| formula | theory | remark | total dielectric constant (electronic + ionic) |
|---|---|---|---|
| amorphous 58.7In2O3–25.4MgO–15.9SnO2 (mol%) | ML-r2SCAN | a learned potential made the glass | 15.3 |
| amorphous 58.7HfO2–32.6SiO2–8.7Y2O3 (mol%) | ML-r2SCAN | a learned potential made the glass | 13.4 |
| amorphous Al79Mg15B6 oxynitride with 9% N | ML-r2SCAN | a learned potential made the glass | 8.5 |
| amorphous 64.6SiO2–18PbO–5.8B2O3–11.6TiO2 (mol%) | ML-r2SCAN | a learned potential made the glass | 6.95 |
| a-Sb17Sn7Se76 | ML-r2SCAN | a learned potential made the glass | 17.3 |
| amorphous Se92Si8 oxide | ML-r2SCAN | a learned potential made the glass | 9.3 |
| a-Hf0.78Zr0.22O1.405N0.396 | ML-r2SCAN | a learned potential made the glass | 23.2 |
| amorphous Si74Ge16Ba10 oxide | ML-r2SCAN | a learned potential made the glass | 5.39 |
| amorphous 92.9HfO2–6.1BaO–1Ta2O5 (mol%) | ML-r2SCAN | a learned potential made the glass | 18.4 |
| amorphous 94.2SiO2–3.7Al2O3–2.1K2O (mol%) | ML-r2SCAN | a learned potential made the glass | 4.18 |
| amorphous Te52La45Si3 oxide | ML-r2SCAN | a learned potential made the glass | 17.8 |
| amorphous Sb67Zr18Ti15 oxynitride with 55% N | ML-r2SCAN | a learned potential made the glass | 28.4 |
| a-Ge42Ga27Se25Te6 | ML-r2SCAN | a learned potential made the glass | 18.2 |
| amorphous Zn61In20Ag11Sn8 oxide | ML-r2SCAN | a learned potential made the glass | 14.3 |
| amorphous 40.8Li2O–59.2SiO2 (mol%) | ML-r2SCAN | a learned potential made the glass | 6.49 |
| amorphous Al90Nb5W5 oxide | ML-r2SCAN | a learned potential made the glass | 9.4 |
| amorphous Zn56Ge23Si21 oxide | ML-r2SCAN | a learned potential made the glass | 9.4 |
| amorphous 79Al2O3–21La2O3 (mol%) | ML-r2SCAN | a learned potential made the glass | 12.1 |
| amorphous Ge29S49Te22 | ML-r2SCAN | a learned potential made the glass | 9.2 |
| a-As55Ga8In5Se32 | ML-r2SCAN | a learned potential made the glass | 15.6 |
| a-Ge33Se56Te11 | ML-r2SCAN | a learned potential made the glass | 10.4 |
| a-Sb17Ge6Te66S11 | ML-r2SCAN | a learned potential made the glass | 36.0 |
| amorphous Ta78H12N10 at 2.346 g/cm³ | ML-r2SCAN | a learned potential made the glass | 17.5 |
| amorphous 38.9Al2O3–48.6SiO2–12.5TiO2 (mol%) | ML-r2SCAN | a learned potential made the glass | 7.17 |
| amorphous 49.3Al2O3–31.3GeO2–19.4SrO (mol%) | ML-r2SCAN | a learned potential made the glass | 9.0 |
| a-Ge34Si38Te28 | ML-r2SCAN | a learned potential made the glass | 18.6 |
| a-Hf0.88B0.09Sr0.03O1.194N0.488 | ML-r2SCAN | a learned potential made the glass | 20.9 |
| amorphous 78.6Nb2O5–16.1ZrO2–5.4HfO2 (mol%) | ML-r2SCAN | a learned potential made the glass | 23.7 |
| amorphous 61.7SnO2–23.5In2O3–14.8MgO (mol%) | ML-r2SCAN | a learned potential made the glass | 14.9 |
| amorphous Te66Al34 oxide | ML-r2SCAN | a learned potential made the glass | 14.2 |
| amorphous 29B2O3–47.3BaO–23.7Nb2O5 (mol%) | ML-r2SCAN | a learned potential made the glass | 11.9 |
| amorphous Ti58Ni42 oxynitride with 20% N | ML-r2SCAN | a learned potential made the glass | 26.1 |